Within ML-DFT-r2SCAN, glassy (SiO₂)₀.₇₈₉(MgO)₀.₁₅₈(Y₂O₃)₀.₀₅₃ (remark: a learned potential made the glass) is found to have a zero-frequency dielectric constant of 5.8. the PdTe₂/single-layer HfS₂ contact was studied in ML-r2SCAN+rVV10 with HSE06 band edges (remark: this method failed a lab check), where its electron injection barrier equals 0.3 eV.